Machine-learning estimates for possibly hypothetical materials.

I4/mmm ZrH2(101) on P42/mnm SnO2(101), fit 2
functional: ML-r²SCAN+rVV10 with HSE06 band edges
remark: this method failed a lab check
electron barrier: -0.28 eV

MnPtSi (P-62m), (30-31) surface
functional: ML-DFT-r2SCAN
work function: 4.58 eV

crystalline Ta3MoN4 on amorphous ZrO2 with 4.5 O/nm² between them
functional: ML-DFT-r2SCAN
remark: a learned potential made the glass; this method failed a lab check
effective work function: 4.52 eV

CsKPd (Pnma)
functional: ML-DFT-HSE06
predicted band gap: 1.42 eV

Zr3BN5 (Pmmm), N vacancy
functional: ML-DD-RSH-CAM
remark: further charges may be stable
transition level above valence band (0/-1): 2.20 eV

TbTiTaN4 (P-1)
functional: ML-DFT-r2SCAN
bulk modulus: 174 GPa

LiSi2N3 (Cmc21), Pr incorporated on the Li sublattice
functional: ML-r²SCAN with HSE06 band edges
remark: further charges may be stable; 4f levels left out
transition level above valence band (0/-1): 5.42 eV

K2PdF5 (Cmcm)
functional: ML-DFT-r2SCAN
electronic permittivity by r2SCAN: 2.84

Sr23PdSn4O32 (Cmmm)
functional: ML-DFT-r2SCAN
hole mass: 8.6 m_e

Ta7V7MoPoO40 (Cm), (010) surface, from the bulk band edges
functional: ML-DFT-r2SCAN
ionization energy: 8.70 eV

Ge3O3N2 (Fdd2), N vacancy
functional: ML-r²SCAN with HSE06 band edges
remark: further charges may be stable
transition level above valence band (+1/0): 2.70 eV

tantalum monoboride–boron phosphide (001) interface
functional: ML-DFT-r2SCAN
interface energy: 2.35 J/m²

Y3Pt on amorphous HfSiO4
functional: ML-DFT-r2SCAN
remark: a learned potential made the glass
unrelaxed work of separation: 2.90 J/m²

Th5PSe4 (C2/m), (001) surface
functional: ML-DFT-r2SCAN
surface energy: 0.98 J/m²

Sr2La13BiTe18 (C2/m)
functional: ML-r²SCAN+rVV10
formation energy: -1.83 eV per atom

Th3CO4 (Pm)
functional: ML-DFT-r2SCAN
shear modulus: 70 GPa

amorphous Fe61B29Ga10
functional: ML-DFT-r2SCAN
remark: a learned potential made the glass; the modulus is about 15% above a fully relaxed glass's
Young's modulus: 181 GPa

C3AgO5 (P63/mcm)
functional: ML-DFT-r2SCAN
predicted band gap: 1.89 eV

MgRu2 (P63/mmc)
functional: ML-DFT-r2SCAN
bulk modulus: 189 GPa

SmMoO3 (Cmcm)
functional: ML-r²SCAN+U
shear modulus: 80 GPa

Fm-3m Ca(110) on Fm-3m LiI(110)
functional: ML-r²SCAN+rVV10 with HSE06 band edges
remark: this method failed a lab check
electron barrier: 1.24 eV

La2Pd2S5 (P42/m), vacancy on the Pd sublattice
functional: ML-DD-RSH-CAM
remark: further charges may be stable
transition level above valence band (+1/0): 0.51 eV

AsON (I212121)
functional: ML-DD-r²SCANH
predicted band gap: 5.08 eV

TbMnAl4CuMo2 (Cmmm)
functional: ML-DFT-r2SCAN
formation energy: -0.30 eV per atom